{"compound": "amorphous Si79La15Ca6 oxynitride with 43% N", "method": "ML-r²SCAN", "remark": "a learned potential made the glass", "static dielectric constant": 9.8}
{"compound": "a-Hf0.36Al0.28La0.23Ti0.13O1.75", "method": "ML-r²SCAN", "remark": "a learned potential made the glass", "static dielectric constant": 18.5}
{"compound": "amorphous zirconium silicon calcium oxynitride (Si/(Zr+Si+Ca) = 0.43, Ca/(Zr+Si+Ca) = 0.11, N/(N+O) = 0.3)", "method": "ML-r²SCAN", "remark": "a learned potential made the glass", "static dielectric constant": 15.1}
{"compound": "amorphous Hf82B18 oxynitride with 58% N", "method": "ML-r²SCAN", "remark": "a learned potential made the glass", "static dielectric constant": 22.6}
{"compound": "amorphous Zn40In35Ga25 oxide", "method": "ML-r²SCAN", "remark": "a learned potential made the glass", "static dielectric constant": 13.9}
{"compound": "a-La0.74Y0.26O1.5", "method": "ML-r²SCAN", "remark": "a learned potential made the glass", "static dielectric constant": 24.3}
{"compound": "amorphous aluminum silicon titanium oxynitride (Si/(Al+Si+Ti) = 0.24, Ti/(Al+Si+Ti) = 0.13, N/(N+O) = 0.5)", "method": "ML-r²SCAN", "remark": "a learned potential made the glass", "static dielectric constant": 10.9}
{"compound": "amorphous Hf62Al16Si16La6 oxide", "method": "ML-r²SCAN", "remark": "a learned potential made the glass", "static dielectric constant": 14.8}
{"compound": "amorphous Te84Sb13Al3 oxide", "method": "ML-r²SCAN", "remark": "a learned potential made the glass", "static dielectric constant": 21.3}
{"compound": "a-Ti0.53P0.47O2.23", "method": "ML-r²SCAN", "remark": "a learned potential made the glass", "static dielectric constant": 13.0}
{"compound": "amorphous B78Ni19Zn3 oxide", "method": "ML-r²SCAN", "remark": "a learned potential made the glass", "static dielectric constant": 4.80}
{"compound": "amorphous Ni54Ge46 oxide", "method": "ML-r²SCAN", "remark": "a learned potential made the glass", "static dielectric constant": 9.9}
{"compound": "amorphous Sb40B34Al26 oxynitride with 60% N", "method": "ML-r²SCAN", "remark": "a learned potential made the glass", "static dielectric constant": 14.1}
{"compound": "amorphous Hf64La23Ba13 oxide", "method": "ML-r²SCAN", "remark": "a learned potential made the glass", "static dielectric constant": 19.0}
{"compound": "amorphous Si60Al20B10Ti10 oxynitride with 45% N", "method": "ML-r²SCAN", "remark": "a learned potential made the glass", "static dielectric constant": 7.8}
{"compound": "a-B0.73Nb0.27O1.77", "method": "ML-r²SCAN", "remark": "a learned potential made the glass", "static dielectric constant": 7.5}